formula, space group, method, Poisson ratio
BaCaSiO4, P3, ML-r²SCAN, 0.30
AuCrSrS3, Cmcm, ML-r2SCAN+rVV10, 0.31
ZrPd7Al2, I4/mmm, ML-r²SCAN, 0.33
RhTh, Pnma, ML-r²SCAN, 0.41
Au3SrCa, Cmcm, ML-r²SCAN, 0.35
Sn2SbTe3Au3, Pm, ML-r²SCAN, 0.35
C6H4Ag2N4, P21/c, ML-r2SCAN+rVV10, 0.31
LaCa, P4/nmm, ML-r²SCAN, 0.24
Mg3Pt4In, C2/c, ML-r²SCAN, 0.31
Al7Ga2Li11, R-3m, ML-r²SCAN, 0.17
LaSi4, I4/mmm, ML-r²SCAN, 0.29
HfMnTlF7, P3c1, ML-r2SCAN+U, 0.32
CaMg2Te3, Immm, ML-r²SCAN, 0.24
Sn2BiCuS5, Cmc21, ML-r²SCAN, 0.28
Zr2CoPdIr2In2, P-4m2, ML-r²SCAN, 0.35
Zn13Li3, Amm2, ML-r²SCAN, 0.28